trigonal Mg₂NiAl₆ in P3̄m1, #164 by ML-r2SCAN => energy of formation including the spin-orbit interaction -0.12 eV/atom